Estimated by a model fitted to DFT

1. Ti3AlN(100)/PdSe2(001) interface: ML-predicted r2SCAN+rVV10 (remark: this method failed a lab check: work of separation) work of separation (WoS) 2.44 J m⁻²
2. β-NaFeO2-structured LiGaO2(010)/Be(0001) interface: ML-predicted r2SCAN+rVV10 (remark: this method failed a lab check: a work of adhesion's change between two substrates) interfacial cleavage energy 1.61 J m⁻²
3. P3121 IrGe4(10-11) on Fm-3m PbTe(100): ML-predicted r2SCAN+rVV10 (remark: this method failed a lab check: work of separation) work of separation (WoS) 0.86 J m⁻²
4. Pd(001) on HfO2(001) (baddeleyite structure): ML-predicted r2SCAN+rVV10 (remark: this method failed a lab check: a work of adhesion's change between two substrates) interfacial cleavage energy 1.45 J m⁻²
5. NdTe(100)/Ti2GaC(0001) interface: ML-predicted r2SCAN+rVV10 work of separation (WoS) 2.23 J m⁻²
6. Sc3InN(110)/ZnCl2(010) interface: ML-predicted r2SCAN+rVV10 (remark: this method failed a lab check: work of separation) work of separation (WoS) 1.83 J m⁻²
7. Cu3Al(001)/LiZn(111) interface: ML-predicted r2SCAN+rVV10 work of separation (WoS) 1.84 J m⁻²
8. TiRe(111)/YPt2(110) interface: ML-predicted r2SCAN+rVV10 work of separation (WoS) 4.35 J m⁻²
9. NbIr(101)/ErMg(110) interface: ML-predicted r2SCAN+rVV10 work of separation (WoS) 3.34 J m⁻²
10. P6/mmm TiB2(0001) on P21/c La2Si2O7(001): ML-predicted r2SCAN+rVV10 (remark: this method failed a lab check: work of separation) work of separation (WoS) 1.85 J m⁻²
11. Pnma CaZrO3(100) on R3m MoS2(0001): ML-predicted r2SCAN+rVV10 work of separation (WoS) 0.46 J m⁻²
12. CuS(0001)/BP(111)B interface: ML-predicted r2SCAN+rVV10 (remark: this method failed a lab check: work of separation) work of separation (WoS) 1.57 J m⁻²
13. NbSb2(10-1)/LaCu2(0001) interface: ML-predicted r2SCAN+rVV10 work of separation (WoS) 2.03 J m⁻²
14. FeNi(101)/ZrRu(100) interface: ML-predicted r2SCAN+rVV10 work of separation (WoS) 4.13 J m⁻²
15. P4/nmm TaMoN(001) on Im-3m Ta(110): ML-predicted r2SCAN+rVV10 work of separation (WoS) 2.94 J m⁻²
16. Pm-3m Ti3AlC(111) on I4/mmm WSi2(101): ML-predicted r2SCAN+rVV10 work of separation (WoS) 3.95 J m⁻²
17. P63/mmc Pt2B(0001) on R-3m Ti8C5(01-15): ML-predicted r2SCAN+rVV10 work of separation (WoS) 4.31 J m⁻²
18. MgPSe3(0001)/hexagonal MoS2(0001) interface: ML-predicted r2SCAN+rVV10 work of separation (WoS) 0.27 J m⁻²
19. F-43m AlSb(110) on P3m1 CuScS2(11-20): ML-predicted r2SCAN+rVV10 work of separation (WoS) 0.63 J m⁻²
20. ZnO2H2(001)/CdUO4(010) interface: ML-predicted r2SCAN+rVV10 work of separation (WoS) 0.73 J m⁻²
21. SrO(100)/AgYTe2(001) interface: ML-predicted r2SCAN+rVV10 work of separation (WoS) 0.71 J m⁻²
22. TaN(10-10) [P-6m2]/ErMg(100) interface: ML-predicted r2SCAN+rVV10 work of separation (WoS) 3.29 J m⁻²
23. CoPt(100)/LiF(100) interface: ML-predicted r2SCAN+rVV10 (remark: this method failed a lab check: work of separation) work of separation (WoS) 0.81 J m⁻²
24. ThSe(100)/ZrRh3(110) interface: ML-predicted r2SCAN+rVV10 work of separation (WoS) 3.4 J m⁻²
25. Cr3C(011)/Ti2AlN(0001) interface: ML-predicted r2SCAN+rVV10 work of separation (WoS) 5.45 J m⁻²
26. Cmcm CaSO4(001) on P42/mnm ZnF2(100): ML-predicted r2SCAN+rVV10 work of separation (WoS) 0.71 J m⁻²
27. R-3m Sr2NBr(10-14) on Pnma CsPbBr3(010): ML-predicted r2SCAN+rVV10 work of separation (WoS) 0.86 J m⁻²
28. CuAlSe2(110)/AlGaAs2(100) [zincblende (110)] interface: ML-predicted r2SCAN+rVV10 work of separation (WoS) 1.54 J m⁻²
29. TbAs(100)/CoGe2(110) interface: ML-predicted r2SCAN+rVV10 work of separation (WoS) 2 J m⁻²
30. CoSi2(111)/RuAl(111) interface: ML-predicted r2SCAN+rVV10 work of separation (WoS) 5.01 J m⁻²
31. Y2BiO2(103)/Mo(111) interface: ML-predicted r2SCAN+rVV10 work of separation (WoS) 2.1 J m⁻²
32. Cmcm YSi(111) on Pnma Cr3C2(100): ML-predicted r2SCAN+rVV10 work of separation (WoS) 3.22 J m⁻²